Task: estimate the ML-r2SCAN+rVV10 result for glassy Si0.67Ti0.33O2 (remark: a learned potential made the glass).
Answer: Young's modulus 64 GPa

Task: estimate the ML-r2SCAN+rVV10 result for glassy Te88P8Ge4 (remark: a learned potential made the glass).
Answer: Young's modulus 19.4 GPa

Task: estimate the ML-r2SCAN result for glassy P64Te24Fe12 (remark: a learned potential made the glass; the modulus is about 15% above a fully relaxed glass's).
Answer: Young's modulus 43.8 GPa

Task: estimate the ML-r2SCAN+rVV10 result for glassy GeO2-ZnO (44 mol% ZnO, balance GeO2) (remark: a learned potential made the glass).
Answer: Young's modulus 74 GPa

Q: What does ML-r2SCAN+rVV10 give for glassy Si0.52La0.48O0.9N0.57 (remark: a learned potential made the glass)?
A: The Young's modulus is 96 GPa.

Q: What does ML-r2SCAN+rVV10 give for glassy Si0.68Ca0.32O0.67N0.67 (remark: a learned potential made the glass)?
A: The Young's modulus is 120 GPa.

Q: What does ML-r2SCAN+rVV10 give for amorphous Si59Zr32Ca9 oxynitride with 12% N (remark: a learned potential made the glass)?
A: The Young's modulus is 93 GPa.

Task: estimate the ML-r2SCAN+rVV10 result for amorphous Ge7S43Si50 (remark: a learned potential made the glass).
Answer: Young's modulus 36.6 GPa

Task: estimate the ML-r2SCAN+rVV10 result for glassy Si0.91B0.09O1.28N0.45 (remark: a learned potential made the glass).
Answer: Young's modulus 99 GPa

Task: estimate the ML-r2SCAN+rVV10 result for amorphous Si15S68Se17 (remark: a learned potential made the glass).
Answer: Young's modulus 10.6 GPa

Q: What does ML-r2SCAN+rVV10 give for glassy Al0.74Hf0.14La0.06Si0.06O1.44N0.11 (remark: a learned potential made the glass)?
A: The Young's modulus is 145 GPa.

Q: What does ML-r2SCAN+rVV10 give for amorphous Si71B29 oxynitride with 36% N (remark: a learned potential made the glass)?
A: The Young's modulus is 102 GPa.

Q: What does ML-r2SCAN+rVV10 give for amorphous Nb74Hf26 oxide (remark: a learned potential made the glass)?
A: The Young's modulus is 80 GPa.

Q: What does ML-r2SCAN+rVV10 give for glassy Ge58Te42 (remark: a learned potential made the glass)?
A: The Young's modulus is 36.4 GPa.

Task: estimate the ML-r2SCAN+rVV10 result for amorphous B72Zr23H5 at 2.212 g/cm³ (remark: a learned potential made the glass).
Answer: Young's modulus 241 GPa

Task: estimate the ML-r2SCAN+rVV10 result for glassy Si0.91Ga0.09O1.73N0.15 (remark: a learned potential made the glass).
Answer: Young's modulus 78 GPa

Task: estimate the ML-r2SCAN+rVV10 result for glassy Y2O3-HfO2-Al2O3 (30.5 mol% HfO2 and 13.6 mol% Al2O3, balance Y2O3) (remark: a learned potential made the glass).
Answer: Young's modulus 122 GPa

Task: estimate the ML-r2SCAN+rVV10 result for glassy SiO2-doped In2O3 (5.8 mol% SiO2) (remark: a learned potential made the glass).
Answer: Young's modulus 107 GPa

Task: estimate the ML-r2SCAN+rVV10 result for amorphous Ge46As26Se28 (remark: a learned potential made the glass).
Answer: Young's modulus 40.6 GPa

Q: What does ML-r2SCAN+rVV10 give for glassy Sb42S34Te24 (remark: a learned potential made the glass)?
A: The Young's modulus is 20.2 GPa.

Task: estimate the ML-r2SCAN+rVV10 result for glassy Sb55Te18Ga15As12 (remark: a learned potential made the glass).
Answer: Young's modulus 33.8 GPa

Q: What does ML-r2SCAN+rVV10 give for glassy Ta2O5-CaO-SiO2 (40.6 mol% CaO and 9 mol% SiO2, balance Ta2O5) (remark: a learned potential made the glass)?
A: The Young's modulus is 83 GPa.

Task: estimate the ML-r2SCAN+rVV10 result for glassy Si0.51Mg0.45B0.04O0.98N0.36 (remark: a learned potential made the glass).
Answer: Young's modulus 124 GPa

Q: What does ML-r2SCAN+rVV10 give for glassy Se71As23Ag6 (remark: a learned potential made the glass)?
A: The Young's modulus is 16.8 GPa.

Q: What does ML-r2SCAN give for melt-quenched amorphous Mo82Ti13Y5 (remark: a learned potential made the glass; the modulus is about 15% above a fully relaxed glass's)?
A: The Young's modulus is 131 GPa.

Q: What does ML-r2SCAN+rVV10 give for amorphous Zr45Ti43Hf12 oxide (remark: a learned potential made the glass)?
A: The Young's modulus is 134 GPa.

Q: What does ML-r2SCAN+rVV10 give for glassy Se38S29Ge26Si7 (remark: a learned potential made the glass)?
A: The Young's modulus is 15.7 GPa.

Task: estimate the ML-r2SCAN+rVV10 result for amorphous Cu65In35 oxide (remark: a learned potential made the glass).
Answer: Young's modulus 88 GPa

Task: estimate the ML-r2SCAN+rVV10 result for glassy Ta2O5-Bi2O3 (31 mol% Bi2O3, balance Ta2O5) (remark: a learned potential made the glass).
Answer: Young's modulus 76 GPa

Q: What does ML-r2SCAN+rVV10 give for amorphous Ni72Ga18Sn10 oxide (remark: a learned potential made the glass)?
A: The Young's modulus is 112 GPa.

Task: estimate the ML-r2SCAN+rVV10 result for glassy Se36Te28Si19Ge17 (remark: a learned potential made the glass).
Answer: Young's modulus 17.0 GPa

Q: What does ML-r2SCAN+rVV10 give for amorphous B52Ta32Sn12P4 oxide (remark: a learned potential made the glass)?
A: The Young's modulus is 63 GPa.